# ML estimates for known or invented materials

Crystal & Symmetry & Theory & Remark & Result \\
\hline
non-crystalline Al$_{2}$O$_{3}$/TiO$_{2}$-doped SiO$_{2}$ (12.4 mol% Al$_{2}$O$_{3}$ and 7.9 mol% TiO$_{2}$) & - & ML-r2SCAN & a learned potential made the glass & formation energy -2.95 eV/atom \\
B25C6N25 & Imm2 & ML-HSE06 & - & predicted band gap 2.88 eV \\